Machine-learning estimates, not calculations

[ML-estimated r2SCAN+rVV10] Zr3O(0001) [R-3c] deposited on TiSi2(001) [Fddd]: separation work = 4.03 J/m2
[ML-estimated r2SCAN+rVV10] WSi2(110) with a CoAl(110) overlayer (remark: this method has passed no lab check, and failed one on pairs that react): ideal work of separation (W_sep) = 4.11 J/m2
[ML-estimated r2SCAN+rVV10] TiO(20-1) [C2/m] deposited on TaN(100) [Fm-3m]: separation work = 1.78 J/m2
[ML-estimated r2SCAN+rVV10] P63/mmc Co(0001) on Pm-3m Cu3Au(111): separation work = 3.28 J/m2
[ML-estimated r2SCAN+rVV10] Pnma Pt2Ge3(100) on P63/mmc Ta2AlC(0001): separation work = 4.04 J/m2
[ML-estimated r2SCAN+rVV10] Co2Si(001) [Pnma] deposited on SrMg2N2(0001) [P-3m1] (remark: this method failed a lab check: work of separation): separation work = 1.6 J/m2
[ML-estimated r2SCAN+rVV10] OsO2(101) with an Ir(001) overlayer (remark: this method has passed no lab check, and failed one on pairs that react): ideal work of separation (W_sep) = 3.2 J/m2
[ML-estimated r2SCAN+rVV10] Ra(110) [Im-3m] deposited on CaBr2(010) [Pnnm] (remark: this method failed a lab check: work of separation): separation work = 0.26 J/m2
[ML-estimated r2SCAN+rVV10] Zr5Al3C(0001) [P63/mcm] deposited on Pt(100) [Fm-3m]: separation work = 5.6 J/m2
[ML-estimated r2SCAN+rVV10] Fm-3m NaI(100) on Fm-3m SrTe(100): separation work = 0.57 J/m2
[ML-estimated r2SCAN+rVV10] ScB2(11-20) [P6/mmm] deposited on TiN(100) [Fm-3m]: separation work = 2.24 J/m2
[ML-estimated r2SCAN+rVV10] Ti6O(10-10) [P-31c] deposited on Sr2Ge(100) [Pnma] (remark: this method failed a lab check: work of separation): separation work = 1.79 J/m2
[ML-estimated r2SCAN+rVV10] Cu3Al(021) [Pmmn] deposited on AuBr(001) [P42/ncm] (remark: this method failed a lab check: work of separation): separation work = 0.5 J/m2
[ML-estimated r2SCAN+rVV10] P63/mmc Ta2GaC(0001) on P63/mmc Tc(0001): separation work = 5.57 J/m2
[ML-estimated r2SCAN+rVV10] Zr5Si3(10-10) [P63/mcm] deposited on TaN(10-11) [P-62m]: separation work = 3.67 J/m2
[ML-estimated r2SCAN+rVV10] C2/m BiSe2(10-1) on R-3m RbYS2(11-20): separation work = 0.73 J/m2